Estimated by a model fitted to DFT

According to ML-estimated HSE06, P on O's site next to interstitial Na in alpha-quartz SiO2 in P3221 has a binding energy (positive if they attract) (P_O(-1) + Na_i(-1) → P_O–Na_i(-2)) of 0.33 eV.

At the estimated HSE06 level, a complex of a K interstitial defect and an In substitutional on Zn in ZnO shows a binding energy (positive if they attract) (In_Zn(+1) + K_i(+1) → In_Zn–K_i(+2)) of -0.48 eV.

According to surrogate HSE06, a complex of a Mg substitutional on C and a Be substitutional on C in 4H-SiC in P6_3mc has a binding energy (positive if they attract) (Fermi level at the valence band's top) of 1.85 eV.

At the ML-estimated HSE06 level, a complex of a Ni interstitial defect and a Mn interstitial defect in InP shows a binding energy (positive if they attract) (Mn_i(+2) + Ni_i(0) → Mn_i–Ni_i(+2)) of 0.27 eV.

According to ML-predicted HSE06, a complex of a H interstitial defect and a S substitutional on O in α-Al2O3 has a binding energy (positive if they attract) (between neutral defects) of 0.07 eV.

According to estimated HSE06, a complex of a Fe interstitial defect and a Ti substitutional on In in cubic In2O3 has a binding energy (positive if they attract) (Ti_In(+1) + Fe_i(+2) → Ti_In–Fe_i(+3)) of -0.42 eV.

At the estimated HSE06 level, a complex of a Re substitutional on Al and a Mg substitutional on Al in AlN shows a binding energy (positive if they attract) (Mg_Al(0) + Re_Al(+2) → Mg_Al–Re_Al(+2)) of 1.14 eV.

According to ML-HSE06, a complex of an O self-interstitial and a Ni interstitial defect in C-type Y2O3 has a binding energy (positive if they attract) (between neutral defects) of 2.6 eV.

At the surrogate HSE06 level, a complex of a Cr interstitial defect and a Lu substitutional on Hf in monoclinic HfO2 shows a binding energy (positive if they attract) (Fermi level at the host's own trapped hole's level) of 0.68 eV.

At the ML-estimated HSE06 level, a complex of a Si substitutional on Cd and a Se substitutional on Te in CdTe shows a binding energy (positive if they attract) (Se_Te(0) + Si_Cd(0) → Se_Te–Si_Cd(0)) of 0.34 eV.

According to ML-estimated HSE06, Na on Cu's site next to Si on Cu's site in Cu2O in Pn-3m has a binding energy (positive if they attract) (Fermi level at the valence band's top) of 0.26 eV.

According to ML-HSE06, a complex of a Mn interstitial defect and a Be substitutional on Ga in beta-Ga2O3 has a binding energy (positive if they attract) (Be_Ga(-1) + Mn_i(+1) → Be_Ga–Mn_i(0)) of 1.08 eV.

At the ML-HSE06 level, a complex of a Sr substitutional on Ga and a Cu substitutional on Ga in GaAs shows a binding energy (positive if they attract) (Cu_Ga(0) + Sr_Ga(-1) → Cu_Ga–Sr_Ga(-1)) of 0.38 eV.

According to estimated HSE06, B on C's site next to Si on C's site in C in Fd-3m has a binding energy (positive if they attract) (B_C(-1) + Si_C(0) → B_C–Si_C(-1)) of -1.37 eV.

According to surrogate HSE06, Fe on Ti's site next to Te on O's site in anatase TiO2 in I41/amd has a binding energy (positive if they attract) (Fermi level at mid-gap) of 0.78 eV.

At the ML-HSE06 level, a complex of a La substitutional on Hf and a Br substitutional on O in HfSiO4 in I4_1/amd shows a binding energy (positive if they attract) (Fermi level at the conduction band's bottom) of -0.01 eV.

According to ML-estimated HSE06, a complex of a Ta substitutional on W and a Ca substitutional on W in 2H-WSe2 has a binding energy (positive if they attract) (between neutral defects) of 0.59 eV.

According to surrogate HSE06, a complex of substitutional Sn and substitutional Si in Ge has a binding energy (positive if they attract) (between neutral defects) of 0.01 eV.

According to ML-predicted HSE06, P on Si's site next to interstitial Cu in diamond cubic Si in Fd-3m has a binding energy (positive if they attract) (P_Si(+1) + Cu_i(0) + e⁻ → P_Si–Cu_i(0)) of 0.45 eV.

According to estimated HSE06, a complex of a Ga self-interstitial and an Y substitutional on Ga in GaN has a binding energy (positive if they attract) (Fermi level at the valence band's top) of 1 eV.

According to ML-HSE06, a complex of a Fe interstitial defect and an As substitutional on W in tungstenite (WS2) in P6_3/mmc has a binding energy (positive if they attract) (As_W(-1) + Fe_i(+2) → As_W–Fe_i(+1)) of 1.34 eV.

At the estimated HSE06 level, a complex of a Na substitutional on Sr and a Li substitutional on Sr in tetragonal SrTiO3 in I4/mcm shows a binding energy (positive if they attract) (Li_Sr(-1) + Na_Sr(-1) → Li_Sr–Na_Sr(-2)) of -0.17 eV.

At the estimated HSE06 level, a complex of a Sn substitutional on Ca and a Hf substitutional on Ca in cubic CaF2 shows a binding energy (positive if they attract) (Hf_Ca(+2) + Sn_Ca(0) → Hf_Ca–Sn_Ca(+2)) of 0.4 eV.

According to ML-estimated HSE06, a complex of a vacant N site and an I substitutional on N in Si2N2O in Cmc2_1 has a binding energy (positive if they attract) (I_N(+2) + v_N(0) → I_N–v_N(+2)) of 1.14 eV.